At the ML-r2SCAN+rVV10 level, Cs3TaS4 (cesium tantalum sulfide) [Pnma, no. 62] shows a Debye temp. of 134 K.

At the ML-r2SCAN+U level, Ti7V6O24 [P-1, no. 2] shows a Debye temp. of 721 K.

At the ML-r2SCAN meta-GGA level, HfIn3 intermetallic [I4/mmm, no. 139] shows a Debye temp. of 268 K.

At the ML-r2SCAN meta-GGA level, GaSnO2 (gallium tin oxide) [R-3m, no. 166] shows a Debye temp. of 430 K.

At the ML-r2SCAN meta-GGA level, Pd3Hg8In4Sr2Ba [C2/m, no. 12] shows a Debye temp. of 139 K.

According to ML-r2SCAN meta-GGA, Zr3GaC (zirconium gallium carbide) [Cmcm, no. 63] has a Debye temp. of 474 K.

At the ML-r2SCAN+U level, Ca3LaMn4C10 (calcium lanthanum manganese carbide) [Pm, no. 6] shows a Debye temp. of 513 K.

According to ML-r2SCAN meta-GGA, Lu2B2RuO8 [C2/c, no. 15] has a Debye temp. of 535 K.

According to ML-r2SCAN+rVV10, HgSnS (mercury tin sulfide) [P3m1, no. 156] has a Debye temp. of 106 K.

According to ML-r2SCAN meta-GGA, La2Ag4GeZr [P-3m1] has a Debye temp. of 204 K.

At the ML-r2SCAN+U level, Mn2Au2O5 (manganese gold oxide) [R-3m, no. 166] shows a Debye temp. of 319 K.

At the ML-r2SCAN+rVV10 level, CsTbS2 (cesium terbium sulfide) [R-3m, no. 166] shows a Debye temp. of 253 K.

At the ML-r2SCAN meta-GGA level, Pt2Pd12Ni6In7Ca6 [P-6m2, no. 187] shows a Debye temp. of 260 K.

At the ML-r2SCAN+rVV10 level, Sn2PoS [P21/m] shows a Debye temp. of 164 K.

According to ML-r2SCAN meta-GGA, Ba3Cr5S8 (barium chromium sulfide) [R-3m, no. 166] has a Debye temp. of 287 K.

According to ML-r2SCAN meta-GGA, CuGePSe2 [Cmc21, no. 36] has a Debye temp. of 290 K.